Estimates for ideal, clean interfaces

With ML-r2SCAN+rVV10, we obtain for C2/m AlNbO4(20-1) on Fm-3m LiBr(100) a work of separation of 0.6 J/m². Calculations on I4/m Nb5Te4(110) on P42/nmc HfO2(001) with ML-r2SCAN+rVV10 (remark: this method failed a lab check: work of separation) yield a work of separation of 1 J/m². Calculations on P63/mmc Ti3Al(0001) on R-3 NiTiO3(0001) with ML-r2SCAN+rVV10 (remark: this method failed a lab check: work of separation) yield a work of separation of 3 J/m². Calculations on P-3m1 TiSe2(0001) on Pnnm CaCl2(010) with ML-r2SCAN+rVV10 (remark: this method failed a lab check: work of separation) yield a work of separation of 0.2 J/m².